Estimates, from a fitted model

# ML-estimated band gap [eV]; ML-estimated heat of formation [eV per atom]
Mo0.82W0.18S0.4Se1.6: 1.69 -0.80
ErCu3S0.2Se1.8ClO8: 2.53 -1.47
rubidium hafnium copper selenide (RbHfCuSe3): 1.08 -1.26
Bi14RuCl22O12: 2.12 -1.21
Ag2Sn(AsSe3)2: 1.27 -0.22
Gd2Zn(SeO)2: 2.78 -2.61
cerium neodymium oxide (Ce0.49Nd0.51O1.875): 3.24 -3.76
yttrium zinc arsenide (YZn3As3): 0.58 -0.65